Estimated by a model fitted to DFT

With estimated r2SCAN+rVV10, we obtain for the orthorhombic NbB(001)/cubic ScSb(100) interface a work of interfacial separation of 2.3 J/m^2.
With estimated r2SCAN+rVV10, we obtain for the rhombohedral Sb(01$\bar{1}$5)/TiO$_{2}$(100) [P4$_{2}$/mnm] interface (remark: this method failed a lab check: work of separation) a work of interfacial separation of 0.3 J/m^2.
With estimated r2SCAN+rVV10, we obtain for the cubic Ca(110)/tetragonal Co$_{2}$B(110) interface a work of interfacial separation of 3.3 J/m^2.
With estimated r2SCAN+rVV10, we obtain for the hexagonal LaCu$_{2}$(0001)/cubic Nb$_{3}$Sn(100) interface a work of interfacial separation of 3.4 J/m^2.
With estimated r2SCAN+rVV10, we obtain for Pm-3m RbCaF3(100) on Fm-3m NaBr(100) a work of interfacial separation of 0.4 J/m^2.
Calculations on the orthorhombic Zr$_{3}$AlN(001)/rhombohedral InGaZnO$_{4}$(11$\bar{2}$0) interface with estimated r2SCAN+rVV10 (remark: this method failed a lab check: work of separation) yield a work of interfacial separation of 3.1 J/m^2.
Calculations on the trigonal CaZn$_{2}$P$_{2}$(0001)/cubic BAs(111)A interface with estimated r2SCAN+rVV10 yield a work of interfacial separation of 0.5 J/m^2.
Calculations on P63/mmc InSe(0001) on I4/mmm Bi2O2Te(101) with estimated r2SCAN+rVV10 yield a work of interfacial separation of 0.3 J/m^2.
With estimated r2SCAN+rVV10, we obtain for the cubic ScB$_{12}$(110)/hexagonal Ti(10$\bar{1}$1) interface a work of interfacial separation of 5.7 J/m^2.
Calculations on the orthorhombic Sb$_{2}$S$_{3}$(100)/orthorhombic CaBr$_{2}$(010) interface with estimated r2SCAN+rVV10 yield a work of interfacial separation of 0.2 J/m^2.
Calculations on P-421c Pd4S(110) on Fm-3m NiO(100) with estimated r2SCAN+rVV10 (remark: this method failed a lab check: work of separation) yield a work of interfacial separation of 1.7 J/m^2.
Calculations on the rhombohedral HgIn(10$\bar{1}$4)/γ-Li$_{3}$PO$_{4}$(100) interface with estimated r2SCAN+rVV10 (remark: this method failed a lab check: work of separation) yield a work of interfacial separation of 0.4 J/m^2.